# Machine-learning estimates for known or invented materials

[ML-DFT (r2SCAN)] TaRh3 on O-terminated diamond(001): areal energy density of the interface = -1.3 J/m²
[ML-DFT (r2SCAN)] CdZnTe2(110) contacted by ScCo: areal energy density of the interface = 0.2 J/m²
[ML-DFT (r2SCAN)] silicon(100) contacted by titanium aluminide: areal energy density of the interface = 0.4 J/m²
[ML-DFT (r2SCAN)] gallium nitride (10-10) contacted by VNi3: areal energy density of the interface = 1.8 J/m²